Surrogate-model predictions

crystal & method & remark & work of separation [J/m²] \\
\hline
Tc(10-10)/BeO(11-20) & surrogate r2SCAN+rVV10 & this method failed a lab check: work of separation & 0.92 \\
AgMg(110) coating on SiO2(110) (rutile type) & surrogate r2SCAN+rVV10 & this method failed a lab check: a work of adhesion's change between two substrates & 0.97 \\
Cd(10-10)/Nb3Ge(110) & surrogate r2SCAN+rVV10 & - & 2.74 \\
Pm-3n Nb3Pt(110) on R-3m YOF(0001) & surrogate r2SCAN+rVV10 & this method failed a lab check: work of separation & 0.79 \\
Cmcm Hf3AlN(010) on Fm-3m Ag(111) & surrogate r2SCAN+rVV10 & - & 3.06 \\
Ca(001) coating on rock salt-type HfC(110) & surrogate r2SCAN+rVV10 & this method has passed no lab check, and failed one on pairs that react & 2.72 \\
F-43m TbNiSb(110) on F-43m ZnSe(110) & surrogate r2SCAN+rVV10 & - & 1.07 \\
Pd20Te7(11-20)/MgBr2(0001) & surrogate r2SCAN+rVV10 & this method failed a lab check: work of separation & 0.31 \\
P63/mmc Er(0001) on Immm CsS(010) & surrogate r2SCAN+rVV10 & this method failed a lab check: work of separation & 1.69 \\
hexagonal La(0001)/Y4C5(110) & surrogate r2SCAN+rVV10 & - & 2.05 \\
Ag(111) on Re-ended ReB2(0001) (rhenium diboride structure) & surrogate r2SCAN+rVV10 & this method has passed no lab check, and failed one on pairs that react & 2.98 \\
V2AlC(0001)/V3Sn(110) & surrogate r2SCAN+rVV10 & - & 5.05 \\